Estimated by a model fitted to DFT

When Ca2Ge (100) with a MgAu (110) overlayer is calculated with estimated r²SCAN+rVV10 (remark: this method failed a lab check: work of separation), the work of separation is 1.2 J/m². We ran estimated r²SCAN+rVV10 on BaSe (100) with a NdHg (111) overlayer (remark: this method failed a lab check: work of separation) and found that its work of separation is 0.7 J/m². We ran estimated r²SCAN+rVV10 on BaNb4O6 (100) with a Pd (100) overlayer and found that its work of separation is 3.5 J/m². When CsICl2 (01-12) with a BaF2 (110) overlayer is calculated with estimated r²SCAN+rVV10, the work of separation is 0.2 J/m². When Pmc21 ScAlN2(100) [wurtzite (11-20)] on R-3 ZnGeO3(0001) is calculated with estimated r²SCAN+rVV10, the work of separation is 1.7 J/m². We ran estimated r²SCAN+rVV10 on HgF2 (111) with a Pt (110) overlayer (remark: this method failed a lab check: work of separation) and found that its work of separation is 1.4 J/m². We ran estimated r²SCAN+rVV10 on In2Ge2O7 (010) with an Os (0001) overlayer (remark: this method failed a lab check: work of separation) and found that its work of separation is 1.8 J/m². When Ca(111) on YB2(10−11) (aluminium diboride structure) is calculated with estimated r²SCAN+rVV10 (remark: this method has passed no lab check, and failed one on pairs that react), the work of separation is 1.6 J/m². We ran estimated r²SCAN+rVV10 on CsAuCl3 (112) with a hexagonal NbN (10-12) overlayer (remark: this method failed a lab check: work of separation) and found that its work of separation is 2.7 J/m². When TeO2 (101) with a Nb (110) overlayer is calculated with estimated r²SCAN+rVV10 (remark: this method failed a lab check: work of separation), the work of separation is 3.7 J/m². When P-4m2 AlInP2(112) [zincblende (110)] on R-3m NaLuS2(10-14) is calculated with estimated r²SCAN+rVV10, the work of separation is 0.7 J/m². When P-3m1 PdTe2(0001) on Pm-3m BaSnO3(100) is calculated with estimated r²SCAN+rVV10 (remark: this method failed a lab check: work of separation), the work of separation is 0.5 J/m². We ran estimated r²SCAN+rVV10 on ε-GaSe (0001) with a NbSi2 (10-10) overlayer (remark: this method failed a lab check: work of separation) and found that its work of separation is 0.7 J/m². When SnSe (010) [Cmcm] with a TiN (100) overlayer is calculated with estimated r²SCAN+rVV10 (remark: this method failed a lab check: work of separation), the work of separation is 1 J/m². When FeCo (110) with a Ta2Se (001) overlayer is calculated with estimated r²SCAN+rVV10, the work of separation is 1.3 J/m². We ran estimated r²SCAN+rVV10 on Ti5Si3 (10-11) with an Yb (110) overlayer and found that its work of separation is 2.1 J/m². We ran estimated r²SCAN+rVV10 on the Al3Sc (111)–YPO4 (100) interface (remark: this method failed a lab check: a work of adhesion's change between two substrates) and found that its work of separation is 0.8 J/m². We ran estimated r²SCAN+rVV10 on YGe (111) with a Pd (111) overlayer and found that its work of separation is 3.5 J/m². We ran estimated r²SCAN+rVV10 on Ni3Sn4 (100) with an YGa2 (10-11) overlayer and found that its work of separation is 2.7 J/m². When Ca3V2O8 (100) with a Ni2Si (100) overlayer is calculated with estimated r²SCAN+rVV10 (remark: this method failed a lab check: work of separation), the work of separation is 1.3 J/m². When Y(0001) on SrF2(111) (fluorite structure) is calculated with estimated r²SCAN+rVV10 (remark: this method failed a lab check: a work of adhesion's change between two substrates), the work of separation is 0.7 J/m². We ran estimated r²SCAN+rVV10 on GaO2H (100) with a Cs2GeF6 (110) overlayer and found that its work of separation is 0.4 J/m². When Ca3VN3 (001) with a Hf2S (10-12) overlayer is calculated with estimated r²SCAN+rVV10 (remark: this method failed a lab check: work of separation), the work of separation is 2.5 J/m². When Co2Si (001) with a HfGe2 (010) overlayer is calculated with estimated r²SCAN+rVV10, the work of separation is 3.9 J/m².